Machine-learning estimates, not calculations

| crystal | theory | remark | work per unit area to separate the interface into two free surfaces [J/m2] |
|---|---|---|---|
| Fm-3m ScSb(100) on Fd-3m TiW(100) [bcc (100)] | ML-estimated r²SCAN+rVV10 | - | 2.13 |
| orthorhombic Ti3B4 (001)/orthorhombic KCuO2 (110) stack | ML-estimated r²SCAN+rVV10 | this method failed a lab check: work of separation | 5.12 |